These calculated values have been blurred a little, so none is exact.

Here the E(dopant in In0.5Al0.5As) − E(dopant in InP) for gallium sitting on aluminum or indium sites where the In0.5Al0.5As layer meets the underlying InP(001) (areal density 1.43 × 10¹⁴ cm⁻²) is given by approximate hybrid DFT (HSE06) as about 0.08 eV.
Approximate DFT (r2SCAN) energy of the highest-lying transition state in which the impurity atom moves for N migration by the vacancy mechanism in In2O3 (Ia-3, bixbyite, on O's site, paired with a vacancy of O, charge +1): about 1.48 eV.
System: tetragonal SrO2 (001) covered by tetragonal MgF2 (100); functional: approximate r2SCAN+rVV10 with HSE06 band edges; band offset VBM(MgF2) − VBM(SrO2): about -5.16 eV.
In the approximate DFT (r2SCAN) description of Mg in place of Ge or Si at the interface of Ge on Si(111) (1.95×10¹⁴ per cm²), the impurity energy at the interface relative to the Si interior is -0.93 eV.
Evaluating the 3D migration barrier for Ni migration by the interstitial mechanism in InGaAs2 (P-4m2, ordered zinc-blende, charge 0) with approximate DFT (r2SCAN) gives 0.4 eV.
Entry for Zr_Hf-La_Hf in m-HfO2: approximate hybrid DFT (HSE06) binding energy (energy cost of separating the pair) for neutral defects = about -0.35 eV.
Evaluating the lowest energy found at a separation of 4.37 Å relative to the nearest-neighbor pair (charge state +2) for Ge on Al's site next to O on N's site in wurtzite AlN (P63mc) with approximate DFT (r2SCAN) gives about -0.60 eV.
We report the approximate PBE0 binding energy (energy cost of separating the pair) for (Ge_Ga–Zr_Ga)^{2+} from Ge_Ga^{+} + Zr_Ga^{+} for Zr_Ga-Ge_Ga in beta-Ga2O3 as about -0.24 eV.
The approximate hybrid DFT (HSE06) number for the binding energy (energy cost of separating the pair) for EF at midgap of H_i-Ti_Si in beta-Si3N4 is about -0.02 eV.
We consider Mg in place of Al or Ga at the interface of Al0.5Ga0.5As on GaAs(001) (1.56×10¹⁴ per cm²), for which the approximate DFT (r2SCAN) energy of segregation to the interface from within GaAs is about 0.00 eV.
With the approximate hybrid DFT (HSE06) functional, the (+/2+) thermodynamic transition level above the valence band edge for Vac_Be-Vac_Be in bromellite (BeO) (remark: v_Be–v_Be(+2) can rearrange into a lower defect; v_Be–v_Be(+1) can rearrange into a lower defect; the host may rearrange around v_Be–v_Be(+1); v_Be–v_Be can rearrange into a lower defect) works out to about 0.41 eV.
